monoclinic antimony trisulfide (P2_1/m)
functional: ML-r2SCAN+D4
Young's modulus: 34.5 GPa

triclinic In18PdRu15 (P-1)
functional: ML-r²SCAN
interband ε2 (3 eV): 13.9

Sr6La2Bi3Sb3 (C2), at 300 K
functional: ML-r²SCAN
tunnelling percent of conductivity: 12.5

BaNiPdBi2 (P21/m)
functional: ML-r²SCAN
resistivity times mean free path: 19.6 ×10⁻¹⁶ Ω m²

tetragonal Cu3Se12Zn (P4/mmm)
functional: ML-r²SCAN
estimated band gap with spin-orbit coupling: 0.00 eV

Ba2ScV3O11 (P6122)
functional: ML-r2SCAN + SOC
conduction spin splitting: 0.1 meV

BaSrFe2F12 (R-3m)
functional: ML-r2SCAN+U
log moment slope with log volume: 0.05

hexagonal AlB2(10-12)/rhombohedral NaScO2(0001) interface
functional: ML-r2SCAN+rVV10
interface dipole: 2.96 eV